ML estimates for materials that may not exist (not calculations).

[ML-DFT-r2SCAN] Al5InCa4Sr in P-6m2: plasma energy = 2.97 eV
[ML-DFT-r2SCAN] Pt2Ca4Sr in P21/m: plasma energy = 2.28 eV
[ML-DFT-r2SCAN] Mn5Y2B4 in P21/m: plasma energy = 1.97 eV
[ML-DFT-r2SCAN] In2Pt2K in I4/mmm: plasma energy = 5.39 eV